Surrogate-model predictions

compound, symmetry, case, functional, remark, result
wurtzite gallium nitride, P6₃mc, F(N)-C(N) associate, ML-estimated HSE06, shallow levels aren't counted, (1+/1-) CTL above the VBM 3.03 eV
monoclinic hafnia, P2₁/c, N(O)-Be(Hf) associate, ML-HSE06, shallow levels aren't counted, (5+/3+) CTL above the VBM 0.5 eV
2H-MoS2, P63/mmc, Mg on Mo's site next to P on S's site, surrogate HSE06, shallow levels aren't counted, acceptor ionization energy (0/1-) 0.23 eV
diamond-cubic germanium, Fd3̄m, Clᵢ-Hf(Ge) associate, ML-HSE06, shallow levels aren't counted, (1+/0) CTL above the VBM 0.74 eV